Estimates, from a fitted model

Columns: ML-estimated forbidden gap [eV]; ML-estimated Debye temperature [kelvins]
Ag$_{2}$PbV$_{4}$O$_{12}$, 1.90 285
Cs$_{3}$EuIn$_{3}$Cl$_{14}$, 3.35 139
Ho$_{1.92}$Y$_{0.08}$HfS$_{5}$, 1.50 299
trigonal CuBi(PS$_{3}$)$_{2}$ (P-31c), 1.48 226
Cu$_{2}$ZnSnS$_{0.25}$Se$_{3.75}$, 1.03 252
Cs$_{0.98}$K$_{0.02}$Au, 2.38 109
K$_{2}$Pd$_{0.92}$Pt$_{0.08}$Br$_{4}$, 1.70 147
Ba$_{0.29}$Sr$_{1.71}$ZnWO$_{6}$, 3.64 364
Cu$_{3}$Bi$_{0.97}$Gd$_{0.03}$Se$_{2}$O$_{8}$Br, 2.10 267
In0.19Al0.81P, 2.41 453
CuTi$_{1.35}$Co$_{0.65}$S$_{4}$, 0.38 350
AsPbSe$_{3}$, 1.19 165
Gd0.15O9Si2Y2.85, 6.93 535
K1.8Cs0.2ZnTe2, 2.92 154
SmSb0.44Te1.56, 0.47 210
NSiB$_{6}$, 2.62 1175
Al$_{0.88}$As$_{1.12}$Se$_{0.15}$, 1.75 330
tetragonal Sr$_{2}$AlVO$_{6}$ (I4/m), 2.39 570
BaH$_{8}$I$_{2}$O$_{4}$, 4.53 194
BeAg2SnSe4, 1.63 202
AuS$_{1.5}$F$_{1.5}$, 1.95 165
monoclinic As$_{1.8}$P$_{0.2}$O$_{3}$ (C2/m), 4.11 260
AlN$_{0.95}$Sb$_{0.05}$, 4.47 854
CsGaGe2S6, 3.26 230
Sc$_{0.9}$Er$_{0.1}$TlSe$_{2}$, 0.98 204
tetragonal NdAgSeO (P4/nmm), 2.19 255
Al$_{0.74}$Fe$_{1.26}$S$_{3}$, 0.73 362
RuTaO$_{4}$, 1.08 477
Pr2Zr2S7, 1.53 309
monoclinic Rb$_{2}$HClS (P2$_{1}$/m), 4.68 162
tetragonal Rb$_{2}$V$_{0.8}$Ti$_{0.2}$Cu$_{2}$S$_{4}$ (P4$_{2}$/mcm), 1.67 239
KMnC$_{3}$S$_{3}$N$_{3}$, 3.86 218